ML-r²SCAN+rVV10 predicts that P12H12N2O4 (Cc, no. 9) has a predicted energy gap of 3.0 eV.
ML-r2SCAN predicts that Na3ZrNbGaHg21 (R-3m) has a predicted energy gap of 0.0 eV.
ML-r2SCAN predicts that ScAlAg4 (Cmmm, no. 65) has a predicted energy gap of 0.0 eV.
ML-r2SCAN predicts that CaNbPdCo (P4mm) has a predicted energy gap of 0.0 eV.
ML-r²SCAN+rVV10 predicts that Rb2PbBr6 (Fm-3m, no. 225) has a predicted energy gap of 0.5 eV.
ML-r2SCAN predicts that Ba2Sr3Cu7F16 (Im-3, no. 204) has a predicted energy gap of 0.0 eV.
ML-r²SCAN+rVV10 predicts that BaHgSiSe4 (Ama2, no. 40) has a predicted energy gap of 1.9 eV.
ML-r²SCAN+rVV10 gives CsVSb2S7 (C2, no. 5) a predicted energy gap of 0.9 eV.
ML-r2SCAN gives Hf6CuC4 (Cmcm, no. 63) a predicted energy gap of 0.0 eV.
ML-r2SCAN gives Co2AlGe (Pmma, no. 51) a predicted energy gap of 0.0 eV.
ML-r2SCAN gives NaSc3O3Bi (Pm-3m, no. 221) a predicted energy gap of 0.0 eV.
ML-r²SCAN+rVV10 gives BaInGeF (P4/nmm, no. 129) a predicted energy gap of 0.0 eV.
ML-r2SCAN predicts that CaMg4Cu2 (P42/mnm, no. 136) has a predicted energy gap of 0.0 eV.
ML-r²SCAN+rVV10 gives Ba2RhIrGe2 (P-4m2, no. 115) a predicted energy gap of 0.0 eV.
ML-r²SCAN0 gives zinc fluoride (ZnF2) (I41/a, no. 88) a predicted energy gap of 7.3 eV.
ML-r2SCAN gives BaCrGeN4 (P21/m, no. 11) a predicted energy gap of 1.8 eV.